Output of a DFT surrogate for known or invented materials:

hexagonal BiCoLaSb$_3$ [P$\bar{6}$m2]
functional: ML-r2SCAN+rVV10
bare Drude plasma energy: 3.04 eV

rhombohedral Ir$_5$NiZn$_4$ [R32]
functional: ML-r2SCAN
spin polarization of the current: 20 %